Neural-network predictions (not simulated directly)

Compound	Symmetry	System	Functional	Median heat-carrier lifetime [ps]
BeO6Ti2	P-31m	300 K	ML-DFT-r2SCAN	3.1